Estimates, from a fitted model

Columns: ML-estimated band gap [eV]; ML-estimated static dielectric constant; ML-estimated formation enthalpy [eV per atom]
In₂Ag₂SnS₆ 1.71 15 -0.53
Mn0.69Zn0.31SiN2 3.71 11 -1.02
CdGa₂Se₂.₄S₁.₆ 2.80 9 -0.82
CdO₀.₈₃Se₀.₁₇ 1.73 18 -1.23
Er₄Ga₂Te₆O₂₁ 3.80 15 -2.16
Zn0.93Mg0.07S 3.65 8 -1.09
CdNi₄C₆H₄S₂ 1.55 8 0.03
Cs₀.₀₈Rb₀.₉₂SbSe₂ (space group P-1, triclinic) 1.59 18 -0.73
CdAgSbS3 1.91 21 -0.39
CuB₃As₅ 0.96 13 -0.08
Ge₂Sb₂Te₂S₃ 0.95 53 -0.27
beryllium arsenide 1.33 13 -0.28
CaSrZnWO₆ 3.58 23 -2.72
KHoSiS₄ 3.55 10 -1.65
Ba₃S₄ 2.55 14 -2.06
Ba1.44Sr0.56SnO4 4.19 18 -2.75
Ca₂MgSbAs₀.₇₅P₀.₂₅ 1.38 15 -1.10
GaAgSeS 2.20 9 -0.57
La2NH3C2O7 5.64 10 -2.10
MgMoS₄ 2.33 8 -0.84
C₃TeO₄Cl₅ 3.45 4.7 -0.64
Al₆Zn₁₃Se₂S₂₀ 3.69 8 -1.17
Sr₀.₉₅Ba₀.₀₅Se 3.85 10 -2.33
Sc₃CdNi₀.₀₆Ag₀.₉₄Se₆ 1.41 14 -1.41